CdSi7AsP9 (#9), (0 1 0)-oriented surface
functional: an ML model of the study of adsorption in HSE06 (starting from r2SCAN's structures)
adsorption energy E_ads of CO calculated with the HSE06 hybrid functional: -0.5 eV

Pa-3 PdAs2(100) on Cmce FeSi2(201)
functional: ML-r2SCAN+rVV10 with HSE06 band edges
remark: this method failed a lab check
ΦBn: 1.1 eV

Ta2Ti6Sb4O27 (#63)
functional: ML-r2SCAN and HSE06
static k value: 37

NF3 (R3c)
functional: ML-HSE
predicted Eg: 9.0 eV

β-AlGaO3/β-In0.5Ga1.5O3 on β-Al0.75Ga1.25O3(001)
functional: an ML model of a dielectric-dependent hybrid+SOC
remark: this method failed a lab check
conduction band offset of β-In0.5Ga1.5O3 with respect to β-AlGaO3: -1.4 eV

MgFeTl2 (#63), neutral vacant Tl site (Va(Tl)), Tl-rich
functional: ML-r²SCAN
ΔEf: 0.4 eV

Ge11Sb16Se73 glass
functional: ML-r2SCAN with HSE06's shift
remark: a learned potential made the glass; this method failed a lab check
predicted Eg (Tauc): 1.5 eV

SrMgGe (#62), Co substitutional on Ge (Co(Ge))
functional: ML-HSE
remark: further charges may be stable
(+/0) thermodynamic transition level above the valence band edge: 0.0 eV